Surrogate-model predictions

We ran ML-estimated r2SCAN+rVV10 on the PbTiO3(100) [P4mm]/Sm2O2Te(102) [I4/mmm] interface and found that its ideal work of separation is 1.72 J/m^2. We ran ML-estimated r2SCAN+rVV10 on the Ti2O(0001) [P-3m1]/Ti2C(111) [Fd-3m] interface and found that its ideal work of separation is 5.42 J/m^2. We ran ML-estimated r2SCAN+rVV10 on the AuSn(10-11) [P6_3/mmc]/KBr(100) [Fm-3m] interface (remark: this method failed a lab check: work of separation) and found that its ideal work of separation is 0.4 J/m^2. When Fm-3m LaSb(100) on P21/c Ag2SiS3(001) is calculated with ML-estimated r2SCAN+rVV10 (remark: this method failed a lab check: work of separation), the ideal work of separation is 1.09 J/m^2. When Fm-3m Al(111) on P-3m1 Pr2O2Se(01-11) is calculated with ML-estimated r2SCAN+rVV10 (remark: this method failed a lab check: work of separation), the ideal work of separation is 0.94 J/m^2. We ran ML-estimated r2SCAN+rVV10 on the Hf(0001) [P6_3/mmc]/MoTe2(0001) [P6_3/mmc] interface (remark: this method failed a lab check: work of separation) and found that its ideal work of separation is 1.62 J/m^2. When the IrO2(101) [P4_2/mnm]/MgO2H2(0001) [P-3m1] interface is calculated with ML-estimated r2SCAN+rVV10 (remark: this method failed a lab check: work of separation), the ideal work of separation is 0.52 J/m^2. We ran ML-estimated r2SCAN+rVV10 on P63/mmc Ti3AlC2(0001) on 6H SiC(0001)A (remark: this method failed a lab check: work of separation) and found that its ideal work of separation is 5.19 J/m^2. We ran ML-estimated r2SCAN+rVV10 on the CrB4(001) [Pnnm]/PbI2(0001) [P6_3mc] interface (remark: this method failed a lab check: work of separation) and found that its ideal work of separation is 0.63 J/m^2. We ran ML-estimated r2SCAN+rVV10 on the YSi2(101) [I4_1/amd]/BaO(100) [Fm-3m] interface (remark: this method failed a lab check: work of separation) and found that its ideal work of separation is 1.37 J/m^2. We ran ML-estimated r2SCAN+rVV10 on Fm-3m NiSi2(110) on Pnma SrRuO3(100) and found that its ideal work of separation is 2.84 J/m^2. We ran ML-estimated r2SCAN+rVV10 on the FePd(101) [P4/mmm]/NiMnSb(100) [F-43m] interface and found that its ideal work of separation is 3.09 J/m^2. When Im-3m Mo(110) on P63/mmc MoTe2(0001) is calculated with ML-estimated r2SCAN+rVV10 (remark: this method failed a lab check: work of separation), the ideal work of separation is 1.6 J/m^2. When the GeTe(100) [Fm-3m]/Rb2HgO2(001) [I4/mmm] interface is calculated with ML-estimated r2SCAN+rVV10, the ideal work of separation is 0.24 J/m^2. We ran ML-estimated r2SCAN+rVV10 on the FePd(001) [P4/mmm]/YScO3(001) [Pnma] interface (remark: this method failed a lab check: work of separation) and found that its ideal work of separation is 2.17 J/m^2. We ran ML-estimated r2SCAN+rVV10 on the PrHg(110) [Pm-3m]/Nb5B6(010) [Cmmm] interface and found that its ideal work of separation is 2.9 J/m^2. When the Ta2C(10-10) [P-3m1]/W(100) [Pm-3n] interface is calculated with ML-estimated r2SCAN+rVV10, the ideal work of separation is 6.8 J/m^2. We ran ML-estimated r2SCAN+rVV10 on P63/mmc InSe(0001) on Fm-3m NiO(100) and found that its ideal work of separation is 0.56 J/m^2. When P63/mmc Zr(10-10) on P63mc PbI2(0001) [4H polytype] is calculated with ML-estimated r2SCAN+rVV10 (remark: this method failed a lab check: work of separation), the ideal work of separation is 1.25 J/m^2. We ran ML-estimated r2SCAN+rVV10 on P6/mmm SrAg5(0001) on P63/mmc Pt2B(0001) and found that its ideal work of separation is 2.93 J/m^2. We ran ML-estimated r2SCAN+rVV10 on the SrSn(001) [Cmcm]/LiPd(10-11) [P-6m2] interface and found that its ideal work of separation is 1.66 J/m^2. When the La(111) [Fm-3m]/CaBr2(010) [Pnnm] interface is calculated with ML-estimated r2SCAN+rVV10 (remark: this method failed a lab check: work of separation), the ideal work of separation is 0.55 J/m^2. We ran ML-estimated r2SCAN+rVV10 on the HfW2(100) [Fd-3m]/PbSe(111) [Fm-3m] interface (remark: this method failed a lab check: work of separation) and found that its ideal work of separation is 2.31 J/m^2. We ran ML-estimated r2SCAN+rVV10 on the Li(111) [Im-3m]/Au(111) [Fm-3m] interface and found that its ideal work of separation is 2.45 J/m^2.